Cd4TeSe3 [R3m]; ML-r2SCAN and r2SCAN+rVV10; real part of the refractive index 2.6